Machine-learning estimates, not calculations

- P4/mmm NbRu(101) on R-3m Bi4Te3(10-14): surrogate r2SCAN+rVV10 (remark: this method failed a lab check: work of separation) work of separation (WoS) 2.48 J/m2
- orthorhombic calcium zirconate (010)/cubic cesium lead bromide (110) junction: surrogate r2SCAN+rVV10 work of separation (WoS) 0.62 J/m2
- cubic ruthenium disulfide (100)/cuprite cuprous oxide (110) junction: surrogate r2SCAN+rVV10 work of separation (WoS) 1.12 J/m2
- hexagonal magnesium telluride (11-20)/rhombohedral bismuth triiodide (01-12) junction: surrogate r2SCAN+rVV10 work of separation (WoS) 0.4 J/m2
- Fd-3m LuRh2(110) on P-3m1 Zr5Te6(11-20): surrogate r2SCAN+rVV10 work of separation (WoS) 2.95 J/m2
- α-Ta(100)/rhombohedral RbHoO2(10-11) junction: surrogate r2SCAN+rVV10 (remark: this method failed a lab check: work of separation) work of separation (WoS) 1.5 J/m2
- marcasite-type copper diselenide (001)/orthorhombic copper antimony disulfide (001) junction: surrogate r2SCAN+rVV10 (remark: this method failed a lab check: work of separation) work of separation (WoS) 0.61 J/m2
- tetragonal titanium aluminide (110)/rock-salt magnesium oxide (100) junction: surrogate r2SCAN+rVV10 (remark: this method failed a lab check: work of separation) work of separation (WoS) 0.66 J/m2
- cubic lanthanum dihydride (111)/hexagonal chromium aluminum carbide (0001) junction: surrogate r2SCAN+rVV10 work of separation (WoS) 2.34 J/m2
- CsCl-type TmTl(100)/tetragonal Hf5Te4(110) junction: surrogate r2SCAN+rVV10 work of separation (WoS) 1.76 J/m2
- orthorhombic FeAl3Si2(001)/tetragonal InGaAs2(100) [zincblende (110)] junction: surrogate r2SCAN+rVV10 (remark: this method failed a lab check: work of separation) work of separation (WoS) 1.73 J/m2
- tetragonal zinc diphosphide (001)/tetragonal barium tungstate (001) junction: surrogate r2SCAN+rVV10 work of separation (WoS) 0.51 J/m2
- tetragonal Ti5Si4(001)/cubic Mo3Ga(110) junction: surrogate r2SCAN+rVV10 work of separation (WoS) 4.72 J/m2
- β′-TaRu(111)/tetragonal calcium hydride chloride (001) junction: surrogate r2SCAN+rVV10 (remark: this method failed a lab check: work of separation) work of separation (WoS) 0.68 J/m2
- cubic SrMg(100)/cubic YPt3(110) junction: surrogate r2SCAN+rVV10 work of separation (WoS) 4.04 J/m2
- hexagonal beryllium(0001)/tetragonal molybdenum dioxide (101) junction: surrogate r2SCAN+rVV10 work of separation (WoS) 2.68 J/m2
- cubic HoTl(100)/cubic lithium sulfide (110) junction: surrogate r2SCAN+rVV10 (remark: this method failed a lab check: work of separation) work of separation (WoS) 0.99 J/m2
- rhombohedral Ti5Al2C3(0001)/cementite-type Cr3C(011) junction: surrogate r2SCAN+rVV10 work of separation (WoS) 4.59 J/m2
- fcc cobalt(100)/PbFCl-type lanthanum fluorosulfide (001) junction: surrogate r2SCAN+rVV10 (remark: this method failed a lab check: work of separation) work of separation (WoS) 1.91 J/m2
- film of cobalt aluminide (110) on ditantalum silicide (112): surrogate r2SCAN+rVV10 (remark: this method has passed no lab check, and failed one on pairs that react) interfacial cleavage energy 3.78 J/m2
- R-3m CuInO2(01-12) on Pn-3m Cu2O(110): surrogate r2SCAN+rVV10 work of separation (WoS) 1.43 J/m2
- R32 Ni3S2(21-31) on I41/amd Zr9S2(101): surrogate r2SCAN+rVV10 work of separation (WoS) 3.03 J/m2
- orthorhombic phosphorus(010)/perovskite NdRhO3(100) junction: surrogate r2SCAN+rVV10 work of separation (WoS) 0.97 J/m2
- tetragonal hafnium dihydride (101)/hexagonal tungsten diselenide (0001) junction: surrogate r2SCAN+rVV10 (remark: this method failed a lab check: work of separation) work of separation (WoS) 1.14 J/m2